YCa2Co9 (space group R-3m) by ML-DFT-r2SCAN -> λ × ρ_0 17 ×10⁻¹⁶ Ω m²
V8Zn9Ge27Pt4 (space group R3m) by ML-DFT-r2SCAN -> λ × ρ_0 41 ×10⁻¹⁶ Ω m²